Estimates for ideal, clean interfaces

| crystal | method | remark | work of separation [J/m²] |
|---|---|---|---|
| Ta(100) with a TaAs(101) overlayer | ML-estimated r2SCAN+rVV10 | - | 4.41 |
| Nb5B6(010) with a HfSi(001) overlayer | ML-estimated r2SCAN+rVV10 | - | 3.9 |
| ScNi2(111) with a RuAl(110) overlayer | ML-estimated r2SCAN+rVV10 | - | 4.24 |
| Y5Ge3(10-10) with an Os(10-10) overlayer | ML-estimated r2SCAN+rVV10 | - | 4.22 |
| Sb2TeSe2(0001) with a TaO2(101) overlayer | ML-estimated r2SCAN+rVV10 | this method failed a lab check: work of separation | 1 |
| ThO2(110) with a V(110) overlayer | ML-estimated r2SCAN+rVV10 | this method failed a lab check: work of separation | 1.72 |
| InAs(111)A with a Ta4AlC3(0001) overlayer | ML-estimated r2SCAN+rVV10 | this method failed a lab check: work of separation | 3.03 |
| hexagonal NbN(10-11) with a Ti(0001) overlayer | ML-estimated r2SCAN+rVV10 | - | 4.24 |
| Cmcm Sr3Sn2O7(100) on P-4m2 Ga2AsP(100) [zincblende (110)] | ML-estimated r2SCAN+rVV10 | - | 0.6 |
| Ca(001) on B-ended ScB2(11−21) (aluminium diboride structure) | ML-estimated r2SCAN+rVV10 | this method has passed no lab check, and failed one on pairs that react | 2.56 |
| Immm Na2PtO2(011) on I-4 InPS4(100) | ML-estimated r2SCAN+rVV10 | - | 0.38 |
| KLaTe2(10-14) with a Mo(110) overlayer | ML-estimated r2SCAN+rVV10 | this method failed a lab check: work of separation | 1.37 |
| TbMg(100) with an YZn(100) overlayer | ML-estimated r2SCAN+rVV10 | - | 2.44 |
| Li(110) on N-ended Ti3AlN(111) (antiperovskite structure) | ML-estimated r2SCAN+rVV10 | this method has passed no lab check, and failed one on pairs that react | 2.08 |
| Hf(10-11) with an Ag(111) overlayer | ML-estimated r2SCAN+rVV10 | - | 3.01 |
| Sn(100)–Ta2O5(110) interface | ML-estimated r2SCAN+rVV10 | this method failed a lab check: a work of adhesion's change between two substrates | 0.6 |
| CaP(10-10) with a Si(100) overlayer | ML-estimated r2SCAN+rVV10 | - | 1.87 |
| BaGeF6(11-20) with a CuAl2(110) overlayer | ML-estimated r2SCAN+rVV10 | this method failed a lab check: work of separation | 0.57 |
| TiIr3(111) with a SrPd2(111) overlayer | ML-estimated r2SCAN+rVV10 | - | 3.02 |
| Mg2SiO4(101) with an YPt3(100) overlayer | ML-estimated r2SCAN+rVV10 | this method failed a lab check: work of separation | 1.98 |
| Ti3Se4(10-10) with a Pt(111) overlayer | ML-estimated r2SCAN+rVV10 | - | 2.43 |
| Ag2BaSnS4(010) with a NiGe(101) overlayer | ML-estimated r2SCAN+rVV10 | this method failed a lab check: work of separation | 1.27 |
| LuPO4(110) with a TiSb2(110) overlayer | ML-estimated r2SCAN+rVV10 | this method failed a lab check: work of separation | 1.14 |
| ZrSe2(0001) with a MoSe2(0001) overlayer | ML-estimated r2SCAN+rVV10 | - | 0.3 |